- amorphous Ti–Na–O (29 at.% Ti, 8.7 at.% Na and 62.3 at.% O): ML-r2SCAN (remark: a learned potential made the glass) static dielectric constant 24.8
- amorphous In56K33Zn11 oxide: ML-r2SCAN (remark: a learned potential made the glass) static dielectric constant 12.6
- amorphous Al–Ba–O (26.5 at.% Al, 16.9 at.% Ba and 56.6 at.% O): ML-r2SCAN (remark: a learned potential made the glass) static dielectric constant 11.2
- amorphous Ta–La–O (26.9 at.% Ta, 2.3 at.% La and 70.8 at.% O): ML-r2SCAN (remark: a learned potential made the glass) static dielectric constant 19.4